Estimated by a model fitted to DFT

P63/mmc Zr(0001) on Cmc21 SrBi2Ta2O9(100)
functional: ML-estimated r²SCAN+rVV10
remark: this method failed a lab check: work of separation
work of separation: 4.67 J/m²

YH2(111) deposited on Rb2O(111)
functional: ML-estimated r²SCAN+rVV10
remark: this method failed a lab check: work of separation
work of separation: 0.26 J/m²

Fm-3m Cu(110) on I4/mmm Hf3Te2(001)
functional: ML-estimated r²SCAN+rVV10
work of separation: 1.06 J/m²

NbGe2(10-10) deposited on V3Sb(110)
functional: ML-estimated r²SCAN+rVV10
work of separation: 5.16 J/m²

ZrW2(110) deposited on Hf5Si3(10-10)
functional: ML-estimated r²SCAN+rVV10
work of separation: 6.04 J/m²

TiTc(100) deposited on LiO(10-12)
functional: ML-estimated r²SCAN+rVV10
remark: this method failed a lab check: work of separation
work of separation: 7.97 J/m²

Ti2AlC(0001) deposited on KI(100)
functional: ML-estimated r²SCAN+rVV10
remark: this method failed a lab check: work of separation
work of separation: 0.55 J/m²

Fd-3m TiW(100) [bcc (100)] on I4/mcm Zr2Si(001)
functional: ML-estimated r²SCAN+rVV10
work of separation: 4.41 J/m²

hexagonal YSi2(10-11) deposited on Ni2Si(100)
functional: ML-estimated r²SCAN+rVV10
work of separation: 3.01 J/m²

HfTe2(0001) deposited on HfGeO4(001)
functional: ML-estimated r²SCAN+rVV10
remark: this method failed a lab check: work of separation
work of separation: 0.3 J/m²

HoS(100) deposited on Cu2CdSnS4(001)
functional: ML-estimated r²SCAN+rVV10
remark: this method failed a lab check: work of separation
work of separation: 1.29 J/m²

ScPt3(110) deposited on SrHg(111)
functional: ML-estimated r²SCAN+rVV10
work of separation: 2.9 J/m²

Pm-3m LuPd(111) on C2/m AlNbO4(001)
functional: ML-estimated r²SCAN+rVV10
remark: this method failed a lab check: work of separation
work of separation: 1.37 J/m²

Pnma TiSi(110) on P6/mmm BaAg5(11-21)
functional: ML-estimated r²SCAN+rVV10
work of separation: 1.83 J/m²

NaAlF4(010) deposited on NdAlO3(01-12)
functional: ML-estimated r²SCAN+rVV10
work of separation: 1.12 J/m²

Fd-3m YIr2(111) on P63mc PbI2(0001) [4H polytype]
functional: ML-estimated r²SCAN+rVV10
remark: this method failed a lab check: work of separation
work of separation: 1.23 J/m²

Fe2B(101) deposited on TaP(103)
functional: ML-estimated r²SCAN+rVV10
work of separation: 3.07 J/m²

rhombohedral CuAlO2(01-12) deposited on AuBr(001)
functional: ML-estimated r²SCAN+rVV10
work of separation: 0.34 J/m²

Pbcn W2C(101) on P63/mmc K3Bi(10-10)
functional: ML-estimated r²SCAN+rVV10
remark: this method failed a lab check: work of separation
work of separation: 1.23 J/m²

PbS(100) deposited on XeF3(11-1)
functional: ML-estimated r²SCAN+rVV10
work of separation: 1.16 J/m²

Fm-3m PtIn2(111) on P63/mmc Ti3SiC2(0001)
functional: ML-estimated r²SCAN+rVV10
work of separation: 2.99 J/m²

Fm-3m Co2MnGa(110) on Pm-3m ScAl3(110)
functional: ML-estimated r²SCAN+rVV10
work of separation: 3.68 J/m²

GeAsSe(001) deposited on MgSiN2(010)
functional: ML-estimated r²SCAN+rVV10
work of separation: 0.52 J/m²

Ti5Se4(100) deposited on GaAs(110)
functional: ML-estimated r²SCAN+rVV10
remark: this method failed a lab check: work of separation
work of separation: 0.42 J/m²